{"formula": "Ca31GeO32", "sg": "Pm-3m, no. 221", "xc": "ML-r2SCAN shifted to the HSE06 gap", "direct optical absorption onset E_onset at 1 μm⁻¹ [eV]": 4.06}
{"formula": "CsLi2AlS3", "sg": "Pnma", "xc": "ML-r2SCAN shifted to the HSE06 gap", "direct optical absorption onset E_onset at 1 μm⁻¹ [eV]": 4.88}
{"formula": "La2Pd2S5", "sg": "Amm2, no. 38", "xc": "ML-r2SCAN+rVV10 shifted to the HSE06 gap", "direct optical absorption onset E_onset at 1 μm⁻¹ [eV]": 1.70}
{"formula": "MoO(SbF6)F3", "sg": "P21/c, no. 14", "xc": "ML-r2SCAN+rVV10 shifted to the HSE06 gap", "direct optical absorption onset E_onset at 1 μm⁻¹ [eV]": 5.71}
{"formula": "Te(IO3)4", "sg": "P42/n, no. 86", "xc": "ML-r2SCAN+rVV10 shifted to the HSE06 gap", "direct optical absorption onset E_onset at 1 μm⁻¹ [eV]": 3.57}
{"formula": "ordered RbIn0.5Ga0.5F3", "sg": "R-3, no. 148", "xc": "ML-r2SCAN shifted to the HSE06 gap", "direct optical absorption onset E_onset at 1 μm⁻¹ [eV]": 4.81}
{"formula": "Li2RuO4", "sg": "P21/c, no. 14", "xc": "ML-r2SCAN shifted to the HSE06 gap", "direct optical absorption onset E_onset at 1 μm⁻¹ [eV]": 2.18}
{"formula": "C28H26N4NiZn4", "sg": "P-1, no. 2", "xc": "ML-r2SCAN+rVV10 shifted to the HSE06 gap", "direct optical absorption onset E_onset at 1 μm⁻¹ [eV]": 3.52}